## Mo3Pt [Pm-3n], (221) surface
ML-DFT (r2SCAN) results
work function: 4.31 eV